However they are worded, all statements below give machine-learned estimates of the named method's results, not calculations or measurements. Some random noise has been added.

The short answer is that the ML-estimated HSE06 neutral-pair binding energy for a single Ca atom replacing Ge next to substitutional Zr in Ge is 2.5 eV.
Within ML-estimated HSE06, the neutral-interstitial binding energy for the complex formed when interstitial W joins a cluster of one Sb substituted next to a vacancy in Si comes to 2.7 eV.
The ML-estimated HSE06 data give the pairing energy (isolated neutral defects minus neutral pair, positive if bound) for the 1NN complex of Na substituting for Si with interstitial Pt in Si (Fd-3m) as 3.08 eV.
If ML-estimated r2SCAN+rVV10 is used for Ba(110) on MgSiN2(100) (β-NaFeO2 structure) with 6.2e14 atoms/cm² of H between them (remark: this method failed its lab check), the resulting relaxed work of separation (impurity left on the energetically preferred surface) is 1.8 J/m².
For reference, the ML-estimated r2SCAN segregation energy (final minus initial energy as the dopant leaves the semiconductor interior for the best interface site) for the YPb2/Si(001) interface with Al substituting for Si (remark: an idealized interface) is -1.1 eV.
Modelling silicon containing one Ru atom in an interstitial position attached to a vacancy decorated with one In on adjacent substitutional sites with ML-estimated HSE06, one finds that the incremental binding energy (separate cluster and interstitial minus the combined complex, all neutral) is 3.26 eV.
For a system consisting of a layer of Bi(0001) on a substrate of wurtzite-type GaN(10-10) with 8.4 atoms of H per square nanometre sandwiched between them (remark: this method failed its lab check), the ML-estimated r2SCAN+rVV10 relaxed work of separation (impurity left on the energetically preferred surface) is 0.6 J/m2.
Estimated binding energy (drop in energy from two distant neutral defects to one neutral pair) for the nearest-neighbour configuration of one Cl atom in place of a host Si atom and an extra Cl atom between lattice sites in Si (ML-estimated HSE06): about 3.1 eV.
Modelling Ge occupying one Si site where Gd5Si3 (relaxed from COD 1533596) meets Si(111) (remark: an idealized interface) with ML-estimated r2SCAN, one finds that the solute segregation energy (energy with the dopant at its preferred interface site less that with it in the semiconductor) is -0.2 eV.
The ML-estimated HSE06 value of the incremental interstitial binding energy for an interstitial Na atom held at the AsV complex in Si (Fd-3m) (remark: all defects neutral) is 2.30 eV.
Note on interstitial Sc at the boundary between Si(110) and a film of ZrVSi (relaxed from COD 9008332) (remark: an idealized interface): segregation energy (negative when the best interface site is more stable than a site inside the semiconductor) with ML-estimated r2SCAN is -1.78 eV.
The ML-estimated r2SCAN number for the relaxed adhesion energy (work per area to split the interface, minimized over which surface keeps the impurity) of a layer of Ir(001) on a substrate of antifluorite-type Na2O(111) with 7.7 S atoms per square nanometre sandwiched between them (remark: not checked against measurements) is 0.0 J/m².
Based on ML-estimated r2SCAN, the bulk-to-interface segregation energy for one Sn atom in place of a host Si atom at the buried interface of ScRh-covered SiGe(110) (remark: an idealized interface) is estimated at about -0.43 eV.
